Source of all values: a machine-learned model estimating the named method's output, not calculations or measurements. Some random noise has been added.

Checked the ML-r2SCAN relaxed interfacial work of separation for In(101) in contact with TiN(110) (rock salt structure) across an interface containing P at 0.62 monolayer coverage (remark: not checked against measurements) and got 1.1 J/m².
We report the ML-r2SCAN+rVV10 work of separation (relaxed, with the impurity staying on whichever surface gives the lower energy) for an overlayer of Re(0001) on molybdenum disilicide-type MoSi2(001) with 2.8 atoms of Zr per square nanometre at the buried interface (remark: this method has passed no lab check, and failed one on pairs that react) as 4.5 J/m2.
According to ML-r2SCAN+rVV10, the relaxed work of separation (cost per unit area of detaching the film, with the impurity on the more favourable face) for TaN(110) (rock salt structure) covered first with 6.5e14 H atoms per square centimetre and then with K(110) (remark: this method has passed no lab check, and failed one on pairs that react) equals 1.6 J/m².
The ML-r2SCAN+rVV10 number for the relaxed work of separation (impurity left on the energetically preferred surface) of Pb(111) bonded to rock salt-type NaCl(110) with B impurities at 9.1e14 cm⁻² in between (remark: this method failed a lab check: a work of adhesion's change between two substrates) is 0.3 J/m².
In the ML-r2SCAN description of the CuAu(101)/Hf-ended aluminium diboride-type HfB2(0001) junction incorporating N impurities at 1.2e15 cm⁻² (remark: not checked against measurements), the work of separation is 1.13 J/m2.
What does ML-r2SCAN give for the work of separation of Hf-ended orthorhombic perovskite-type SrHfO3(010) coated with Re(0001), with 11.0 atoms/nm² of O at the boundary (remark: not checked against measurements)? about 1.0 J/m2.
For the Ag(111)/Mo-ended Mo2B(001) (CuAl2 structure) interface after the addition of Mg at 0.46 monolayer coverage (remark: not checked against measurements), we find the ML-r2SCAN relaxed work of separation (cost per unit area of detaching the film, with the impurity on the more favourable face) to be 2.1 J/m2.
According to ML-r2SCAN+rVV10, the interfacial work of separation for an overlayer of Ni(001) on N-ended TaN(11-21) (ε-TaN structure) with 0.35 ML of O at the buried interface (remark: this method has passed no lab check, and failed one on pairs that react) equals 2.2 J/m².
Note on the Ni(001)/PtCoO2(01-12) (delafossite structure) boundary decorated with 1.1e15 H atoms per square centimetre (remark: this method has passed no lab check, and failed one on pairs that react): work of separation after relaxation with ML-r2SCAN+rVV10 is 2.24 J/m².
ML-r2SCAN+rVV10 | Ag(001) on Nb2O5(111) (B-type pentoxide structure) with a sheet density of 6.9e14 H atoms per cm² trapped beneath the film (remark: this method failed a lab check: a work of adhesion's change between two substrates) | work of separation (relaxed separated slabs minus the joined interface, per unit area, with the impurity on its preferred side) | 0.8 J/m2
Entry for Be(0001) on B-ended NbB2(0001) (aluminium diboride structure) with 5.2 atoms of B per square nanometre between them (remark: not checked against measurements): ML-r2SCAN relaxed separation work = about 1.2 J/m2.
Method: ML-r2SCAN; property: impurity-modified work of separation; structure: the Ag(111)/Ca-ended CaSnO3(010) (orthorhombic perovskite structure) junction incorporating 7.5e14 F atoms per square centimetre (remark: not checked against measurements); value: 1.0 J/m².
